Machine-learning estimates for known or invented materials (not calculations).

With ML-r²SCAN+rVV10, we obtain for AgYTeS(01-12) surface (R-3m) (from the bulk band edges) a conduction band minimum below the vacuum level of 3.47 eV.

Calculations on Fr₂Si₄O₉(11-20) surface (P6₃/m) (from the bulk band edges) with ML-hybrid DFT (HSE06) yield a conduction band minimum below the vacuum level of 1.16 eV.

Calculations on IrRa₄O₆(10-14) surface (R-3c) (from the bulk band edges) with ML-hybrid DFT (HSE06) yield a conduction band minimum below the vacuum level of 1.41 eV.

Calculations on the (001) surface of Bi2FeGaO6 (Pc) (from the bulk band edges) with ML-r²SCAN+U yield a conduction band minimum below the vacuum level of 3.26 eV.